# Predictions of a model fitted to DFT for possibly hypothetical materials

Tb3ONSe2 (C2/m, no. 12), Mg at the Tb position (MgTb), growth conditions giving the lowest defect formation energy / ML-r²SCAN with HSE06 band edges (remark: further charges may be stable) / energy of defect formation with the Fermi level at the gap centre: 1.3 eV